## P-3m1 Sc2C(0001) on C2/m Sb2AsS2(20-1)
ML-r2SCAN+rVV10 results
remark: this method failed a lab check
work of separation: 2.92 J/m²

## Zr6TeS17 (Pm), Zr migration by the vacancy mechanism, charge: 1, path: the easiest
ML-HSE06 on a learned potential's paths results
migration barrier: 1.76 eV